Surrogate-model predictions for real and hypothetical materials (not simulated directly).

We ran ML-DFT-r2SCAN on crystalline Al3VC4 on amorphous HfO2 (remark: a learned potential made the glass) and found that its unrelaxed work of separation is 2.9 J m-2. We ran ML-DFT-r2SCAN on MgZr (P21/m) and found that its bare plasma frequency ω_pl is 2.9 eV. We ran ML-DFT-r2SCAN on Ru3W on amorphous SiO2 (remark: a learned potential made the glass; this method failed a lab check) and found that its effective gate work function φ_m,eff is 4.3 eV. When the β-Al0.5Ga1.5O3–β-Al1.5In0.5O3 heterointerface on β-Al1.5Ga0.5O3(010) is calculated with an ML model of a dielectric-dependent hybrid + SOC (remark: this method failed a lab check), the valence-band edge of β-Al0.5Ga1.5O3 above that of β-Al1.5In0.5O3 is 0.3 eV. We ran ML-r²SCAN with HSE06 band edges on S vacancy in BaCuCrS3 (Cmcm) (in the growth that favours it most) (remark: further charges may be stable) and found that its defect formation energy with E_F halfway between the VBM and CBM is 1.5 eV. We ran ML-r²SCAN+rVV10 on the (211) Mg2RaF6 surface (Pbcn) and found that its surface energy per unit area is 0.8 J m-2. We ran ML-DFT-r2SCAN on HfSiO4 with a crystalline MoNbC2 overlayer, interfacial oxygen 4.5 nm⁻² (remark: a learned potential made the glass) and found that its unrelaxed work of separation is 1.5 J m-2. When Cu2C2Te (Pnma) is calculated with ML-r²SCAN+rVV10, the ΔE_f is 0.2 eV atom⁻¹. We ran ML-r²SCAN+rVV10 on Hf0.86Si0.14O0.959N0.694 glass (remark: a learned potential made the glass) and found that its mass density is 9.1 g/cm^3. We ran ML-DFT-r2SCAN on BaSrSi4 (C2221) and found that its ΔE_f is -0.4 eV atom⁻¹. We ran ML-DFT-r2SCAN on 45.7B2O3-45BaO-9.3Sc2O3 glass (mol%) (remark: a learned potential made the glass) and found that its zero-frequency dielectric constant is 9. We ran ML-DFT-r2SCAN on La12InSi5 (Immm) and found that its ΔE_f is -0.6 eV atom⁻¹. We ran ML-r²SCAN+rVV10 with HSE06 band edges on Mg(0001) [P63/mmc] deposited on LiTaO3(11-20) [R3c] (remark: this method failed a lab check) and found that its n-SBH is 0.4 eV. When C2H2BrN3 (Pbca) is calculated with ML-r²SCAN+rVV10, the m_e* is 5 mₑ. We ran ML-HSE06 + SOC on the AlAs0.0625P0.9375–Al0.875Ga0.125As0.5625P0.4375 heterointerface on AlP(001) (remark: this method failed a lab check) and found that its valence-band edge of AlAs0.0625P0.9375 above that of Al0.875Ga0.125As0.5625P0.4375 is -0.5 eV. We ran ML-r²SCAN, averaged at 300 K, over all directions on Na4HfTiN4 (Pccm) and found that its ⟨m_h*⟩ is 2.4 mₑ. We ran ML-r²SCAN+rVV10 on amorphous Ga57Sn43 oxide (remark: a learned potential made the glass) and found that its mass density is 6.0 g/cm^3. We ran ML-DFT-PBEsol on KSr3Ir2Sb2Se12 (P42/n) and found that its estimated energy gap is 0.0 eV. When the Si0.25Ge0.75–MgS0.8125Se0.1875 heterointerface on Ge(001) is calculated with ML-HSE06 + SOC (remark: this method failed a lab check), the conduction-band edge of MgS0.8125Se0.1875 above that of Si0.25Ge0.75 is 0.4 eV. When amorphous Al38Zr36N26 oxynitride with 22% N is calculated with ML-r²SCAN+rVV10 (remark: a learned potential made the glass), the mass density is 4.5 g/cm^3. We ran ML-r²SCAN, quasi-harmonic to first order on FeRh3 (Pm-3m) and found that its r²SCAN orientation-averaged coefficient of linear thermal expansion at 300 K is 10 ppm/K. When K3EuSi2O7 (P63/mmc) is calculated with ML-DFT-r2SCAN, the clamped-ion dielectric permittivity ε(∞) is 2.8. We ran ML-DFT-HSE06 on CuWO3F2 (P21/m) and found that its estimated energy gap is 4.4 eV. We ran ML-r²SCAN+rVV10 on the (101) InSn3As surface (P-42m) and found that its surface energy per unit area is 0.7 J m-2.